ML estimates for materials that may not exist (not simulated directly)

Formula & Symmetry & Theory & Remark & Top optical phonon [cm⁻¹] \\
\hline
monoclinic Nd2IrO5 & No. 14 & ML-r2SCAN meta-GGA & without LO-TO splitting & 690 \\
BaTi3SiO9 & Fmmm & ML-HSE06 hybrid DFT & without LO-TO splitting & 989 \\
orthorhombic TiMn2B4 & No. 63 & ML-r2SCAN meta-GGA & without LO-TO splitting & 865 \\
trigonal Sr4CaO5 & No. 156 & ML-r2SCAN meta-GGA & without LO-TO splitting & 489 \\
tetragonal Ca3SnSe2S2 & No. 123 & ML-r2SCAN+rVV10 & without LO-TO splitting & 247 \\
orthorhombic CaYCuS3 & No. 62 & ML-r2SCAN meta-GGA & without LO-TO splitting & 320 \\
hexagonal Na2LiTaNb2O6 & No. 187 & ML-r2SCAN meta-GGA & without LO-TO splitting & 714 \\
monoclinic C4H6O7Ba & No. 4 & ML-r2SCAN+rVV10 & without LO-TO splitting & 3600 \\
monoclinic Sr3CaGa2Bi2O10 & No. 13 & ML-r2SCAN+rVV10 & without LO-TO splitting & 744 \\
tetragonal CaTaWO6 & No. 102 & ML-r2SCAN+U & without LO-TO splitting & 882 \\
monoclinic Na2SrSi2O6 & No. 4 & ML-r2SCAN meta-GGA & without LO-TO splitting & 1065 \\
Mn2CrSe6 & C2/m & ML-r2SCAN+rVV10 & without LO-TO splitting & 290 \\
BaGa4O7 & C2/c & ML-r2SCAN meta-GGA & without LO-TO splitting & 834 \\
rhombohedral silver indium diselenide (AgInSe2) & No. 166 & ML-r2SCAN meta-GGA & without LO-TO splitting & 170 \\
Ca5MgS6 & C2/m & ML-r2SCAN meta-GGA & without LO-TO splitting & 303 \\
tetragonal Mo4Al3B2 & No. 123 & ML-r2SCAN meta-GGA & without LO-TO splitting & 683 \\